Machine-learning estimates for real and hypothetical materials (not simulated directly).

| compound | method | remark | ideal work of separation [J/m2] |
|---|---|---|---|
| interface between CuAu(101) and ZrC(001) | ML-r2SCAN+rVV10 | this method failed a lab check | 2.21 |
| interface between La(111) and NaTaO₃(010) | ML-r2SCAN+rVV10 | this method failed a lab check | 1.24 |
| interface between Re(0001) and NbN(110) | ML-r2SCAN+rVV10 | this method failed a lab check | 4.31 |
| CuZn(110) on Ti-ended Ti2AlC(0001) (211 MAX structure) | ML-r2SCAN+rVV10 | this method failed a lab check | 4.09 |
| interface between Cr(110) and O-terminated PdCoO₂(0001) | ML-r2SCAN+rVV10 | this method failed a lab check | 4.27 |
| interface between Pd(001) and Mo₂N(001) | ML-r2SCAN+rVV10 | this method failed a lab check | 3.75 |
| interface between Pd(001) and VB(111) | ML-r2SCAN+rVV10 | this method failed a lab check | 4.58 |
| Tl(0001) on LaPO4(010) (monazite structure) | ML-r2SCAN+rVV10 | this method failed a lab check | 0.36 |